ML estimates for real and hypothetical materials (not first-principles results):

crystal  space group  functional  compression modulus [GPa]
AcSeS  Pnma  ML-r2SCAN  66